Machine-learning estimates for known or invented materials

According to ML-HSE06 with spin–orbit coupling, AlAs/Al0.6875Ga0.3125As0.8125Sb0.1875 on GaP0.5Sb0.5(001) (remark: this method failed a lab check) has an electron barrier from the first layer into the second of 0.2 eV.
At the ML-HSE06 with spin–orbit coupling level, the junction between In$_{0.25}$Ga$_{0.75}$P and In$_{0.5}$Al$_{0.5}$As$_{0.75}$P$_{0.25}$, (001) orientation, at the in-plane lattice constant of InAs$_{0.25}$P$_{0.75}$ (remark: this method failed a lab check) shows an electron barrier from the first layer into the second of 0.2 eV.